1. Rh (001) on Ti-ended Ti2SnC (0001): ML-r2SCAN+rVV10 (remark: this method failed a lab check) work of separation 6.30 J/m²
2. Rh (111) on YVO4 (110): ML-r2SCAN+rVV10 (remark: this method failed a lab check) work of separation 1.06 J/m²
3. NiAl (110) on MgSiN2 (100): ML-r2SCAN+rVV10 (remark: this method failed a lab check) work of separation 2.00 J/m²
4. Al3Sc(111) on LaAlO3(11−20) (rhombohedral perovskite structure): ML-r2SCAN+rVV10 (remark: this method failed a lab check) work of separation 1.28 J/m²
5. Al (111) on WSi-ended W5Si3 (110): ML-r2SCAN+rVV10 (remark: this method failed a lab check) work of separation 3.49 J/m²
6. Pd(111) on WB(110) (α-MoB structure): ML-r2SCAN+rVV10 (remark: this method failed a lab check) work of separation 4.01 J/m²
7. Ta (110) on CoSi2 (111): ML-r2SCAN+rVV10 (remark: this method failed a lab check) work of separation 4.54 J/m²
8. Zn (0001) on LiYF4 (112): ML-r2SCAN+rVV10 (remark: this method failed a lab check) work of separation 0.31 J/m²